Predictions of a model fitted to DFT (not calculations).

an ML model of the study of a defect (r²SCAN, against HSE06's band edges) gives a Pt dopant on a Ga site (Pt_{Ga}) in gallium nitride GaN (space group P63mc) (remark: further charges may be stable) a defect formation energy E_f (E_F at midgap, most favorable chemical potentials) of 6.97 eV.

an ML model of the study of a defect (r²SCAN, against HSE06's band edges) predicts that interstitial H in ZnV2O6 (space group Pbcn) (remark: further charges may be stable) has a defect formation energy E_f (E_F at midgap, most favorable chemical potentials) of -0.39 eV.

ML-r²SCAN with HSE06 band edges gives a N dopant on a Se site (N_{Se}) in Mg6SeS5 (space group C2/m) (growth conditions most conducive to defect formation) (remark: further charges may be stable) an E_form (E_F at midgap) of 1.05 eV.

ML-r²SCAN+rVV10 with HSE06 band edges predicts that a Se vacancy (V_{Se}) in La2AsSe2 (space group C2/m) (growth conditions most conducive to defect formation) (remark: further charges may be stable) has an E_form (E_F at midgap) of 1.36 eV.

ML-r²SCAN with HSE06 band edges predicts that an Ag-on-Mg antisite (Ag_{Mg}) in silver magnesium indium oxide AgMg2InO4 (space group P1) (growth conditions most conducive to defect formation) (remark: further charges may be stable) has an E_form (E_F at midgap) of 1.17 eV.

ML-r²SCAN with HSE06 band edges gives Al on Be's site in BeSnP2 (space group I-42d) (in the growth that favours it most) (remark: further charges may be stable) an E_form (E_F at midgap) of 0.17 eV.

ML-r²SCAN+rVV10 with HSE06 band edges gives a Bi dopant on a Se site (Bi_{Se}) in Sn2As2Se6 (space group P21/c) (growth conditions most conducive to defect formation) (remark: further charges may be stable) an E_form (E_F at midgap) of 1.22 eV.

ML-r²SCAN with HSE06 band edges gives a Si dopant on a vanadium site (Si_{V}) in magnesium vanadium oxide Mg2V2O7 (space group P-1) (growth conditions most conducive to defect formation) (remark: further charges may be stable) an E_form (E_F at midgap) of 1.17 eV.

ML-r²SCAN with HSE06 band edges predicts that Pm on Y's site in Y2(CO3)3 (space group I213) (in the growth that favours it most) (remark: further charges may be stable) has an E_form (E_F at midgap) of 0.18 eV.

ML-r²SCAN with HSE06 band edges predicts that a La dopant on an Y site (La_{Y}) in barium yttrium zinc sulfide BaY2ZnS5 (space group I4/mcm) (growth conditions most conducive to defect formation) (remark: further charges may be stable) has an E_form (E_F at midgap) of 0.22 eV.

ML-r²SCAN+rVV10 with HSE06 band edges gives a Li dopant on a Cd site (Li_{Cd}) in ordered Hg0.5Cd0.5S (space group Pna21) (growth conditions most conducive to defect formation) (remark: further charges may be stable) an E_form (E_F at midgap) of 0.40 eV.

ML-r²SCAN+rVV10 with HSE06 band edges gives a N dopant on a Sb site (N_{Sb}) in CuSbS3 (space group R-3) (growth conditions most conducive to defect formation) (remark: further charges may be stable) an E_form (E_F at midgap) of 3.34 eV.

ML-r²SCAN with HSE06 band edges predicts that a S vacancy (V_{S}) in copper titanium sulfide Cu2TiS3 (space group C2/m) (growth conditions most conducive to defect formation) (remark: further charges may be stable) has an E_form (E_F at midgap) of 1.85 eV.

ML-r²SCAN with HSE06 band edges gives a Sn-on-Cs antisite (Sn_{Cs}) in CsSn2(AsO4)3 (space group R-3c) (growth conditions most conducive to defect formation) (remark: further charges may be stable) an E_form (E_F at midgap) of 2.21 eV.

an ML model of the study of a defect (r²SCAN, against HSE06's band edges, with one trapped carrier's self-interaction removed) gives an As dopant on a Se site (As_{Se}) in lanthanum aluminum selenide La3AlSe6 (space group Cmc21) (remark: further charges may be stable) a defect formation energy E_f (E_F at midgap, most favorable chemical potentials) of 0.98 eV.

ML-r²SCAN+rVV10 with HSE06 band edges gives a N dopant on a S site (N_{S}) in CsSiS3 (space group Cmcm) (growth conditions most conducive to defect formation) (remark: further charges may be stable) an E_form (E_F at midgap) of 2.38 eV.